ML-r²SCAN+rVV10 with HSE06 band edges gives the Re(0001)/BeO(10−10) (wurtzite structure) interface a Φ<sub>Bn</sub> of 5.35 eV.

ML-r²SCAN+rVV10 with HSE06 band edges predicts that the Cu(001)/Y<sub>2</sub>Si<sub>2</sub>O<sub>7</sub>(110) (thortveitite structure) interface has a Φ<sub>Bn</sub> of 2.38 eV.

ML-r²SCAN+rVV10 with HSE06 band edges predicts that the Au(001)/NaCl(001) (rock salt structure) interface has a Φ<sub>Bn</sub> of 3.48 eV.

ML-r²SCAN+rVV10 with HSE06 band edges gives the CuZn(110)/SnO<sub>2</sub>(101) (rutile structure) interface a Φ<sub>Bn</sub> of -0.08 eV.